Surrogate-model predictions

Formula  Theory  Remark  Work of separation [J m⁻²]
cubic ScAs(100) with a cubic LaRu2(110) overlayer  estimated r2SCAN+rVV10  -  2.28
Imm2 Cu2GeTe3(010) on I4/m Nb5Te4(100)  estimated r2SCAN+rVV10  -  0.37
Im-3m V(100) on R-3 CrCl3(0001)  estimated r2SCAN+rVV10  this method failed a lab check: work of separation  0.73
trigonal MgO2H2(0001) with a hexagonal SrIn2P2(0001) overlayer  estimated r2SCAN+rVV10  -  0.27
Fm-3m Al(111) on P63/mmc Be(10-11)  estimated r2SCAN+rVV10  -  2.14
orthorhombic LaGaO3(100) with a tetragonal Ta2B(101) overlayer  estimated r2SCAN+rVV10  this method failed a lab check: work of separation  3.02
orthorhombic Ba3P4(100) with a cubic HfRu(110) overlayer  estimated r2SCAN+rVV10  this method failed a lab check: work of separation  2.31
tetragonal Sn(110) with a trigonal Co2AlSi2(11-20) overlayer  estimated r2SCAN+rVV10  -  1.84
orthorhombic P2O5(100) with an α-AlAsO4(10-12) overlayer  estimated r2SCAN+rVV10  -  1.05
Pbcn Mo2C(101) on R-3m HgIn(10-14)  estimated r2SCAN+rVV10  -  2.73
cubic ZnSe(100) with a cubic Ir(111) overlayer  estimated r2SCAN+rVV10  this method failed a lab check: work of separation  2.07
hexagonal YCu5(0001) with a fluorite-type NiSi2(111) overlayer  estimated r2SCAN+rVV10  -  3.01
tetragonal SrTiN2(001) with a L21 Co2FeAl(110) overlayer  estimated r2SCAN+rVV10  this method failed a lab check: work of separation  1.06
L12 CuAu3(110) with an orthorhombic Ta5B6(010) overlayer  estimated r2SCAN+rVV10  -  3.32
P4/mmm MnPd(110) on R-3m PtTe(0001)  estimated r2SCAN+rVV10  -  1.54
orthorhombic TiSi(001) with a fcc Co(110) overlayer  estimated r2SCAN+rVV10  -  3.36
Pb(111)–C(110) (diamond structure) interface  estimated r2SCAN+rVV10  this method failed its lab check  2.14
Ca(001)–ZrO2(001) (baddeleyite structure) interface  estimated r2SCAN+rVV10  this method failed a lab check: a work of adhesion's change between two substrates  1.67
P42/ncm AuBr(001) on Cmcm Sr3Sn2O7(100)  estimated r2SCAN+rVV10  -  0.35
P4/nmm Ta2Se(001) on Fm-3m ZrB12(100)  estimated r2SCAN+rVV10  -  0.66
tetragonal FePt(101) with a hexagonal YB2(10-11) overlayer  estimated r2SCAN+rVV10  -  3.02
orthorhombic CoB(001) with a body-centered tetragonal In(110) overlayer  estimated r2SCAN+rVV10  -  2.64
F-43m TiPtGe(100) on P4/nmm PbBrF(001)  estimated r2SCAN+rVV10  -  0.96
Cmcm BaPd(010) on Fm-3m NaI(100)  estimated r2SCAN+rVV10  this method failed a lab check: work of separation  0.42